Predictions of a model fitted to DFT for materials that may not exist (not first-principles results).

Calculations on Pnna GeAsSe(001) on an I4/mmm Ba4As2O(001) substrate with ML-r2SCAN+rVV10 (remark: this method failed a lab check) yield a work of separation of 0.47 J/m². Calculations on Pm-3m TbZn(110) on a P6/mmm LaGa2(10-11) substrate with ML-r2SCAN+rVV10 (remark: this method failed a lab check) yield a work of separation of 2.11 J/m². Calculations on P63/mmc Ti2AlN(0001) on a P3121 Se(10-10) substrate with ML-r2SCAN+rVV10 (remark: this method failed a lab check) yield a work of separation of 4.86 J/m². With ML-r2SCAN+rVV10, we obtain for Pnma YCuS2(100) on a Fd-3m Si(100) substrate (remark: this method failed a lab check) a work of separation of 1.16 J/m².